Properties predicted by machine learning (not simulated directly):

formula & space group & functional & effective hole mass [m0] \\
\hline
TaIrAgO$_{6}$ & P4$_{2}$nm, no. 102 & ML-r²SCAN & 2.51 \\
SnCa$_{2}$O$_{4}$ & P-62m, no. 189 & ML-r²SCAN & 3.19 \\